# Surrogate-model predictions (not calculations)

Calculations on Mg2CrNbO6 (P21/c) with ML-r2SCAN meta-GGA yield a bulk modulus of 192 GPa.